Estimates, from a fitted model

# ML-estimated band gap [eV]; ML-estimated fusion temperature [K]; ML-estimated θ_D [kelvins]; ML-estimated high-frequency dielectric constant; ML-estimated volume per atom [Å³]
Al4As4BaS = 1.8 1795 320 7.8 24
Tl2Te0.99Se0.01S3 = 1.6 697 140 9 28
BaLa1.2Nd0.8PdO5 = 2.5 2191 350 5.0 15.3
PbTe0.5Se0.105O0.245S0.15 = 0.59 1034 160 18 28
GdSiAsO6 = 5.8 1660 530 3.4 11.4
RhMg3Sb0.24As2.76 = 0.9 1314 310 13 19.6
Ga5Si0.05Ge0.95Pb4S12 = 2.3 1103 220 7.1 24
lead tin iodide (Pb0.25Sn0.75I4) = 1.9 479 100 5.4 45
strontium lanthanum zinc oxide (SrLa2ZnO5) = 4.7 1993 390 4.2 14.6
vanadium silver sulfide (V4Ag2S11) = 0.64 1120 270 15 17.9
GaGeO5Yb (Pbca, #61) = 4.0 1886 450 3.4 12.1
gallium aluminum phosphide (Ga0.56Al0.44P) = 2.4 1834 460 8 20
Ag3In2O7SrY = 2.5 1542 300 4.5 15.0
Zn0.77Cd0.23S = 3.2 1693 300 5.1 21
Ge0.1Pb0.88Se0.9S0.12 = 0.34 1138 170 18 28
Fe0.5Ni0.5Sb2O4 = 1.9 1095 270 4.7 14.9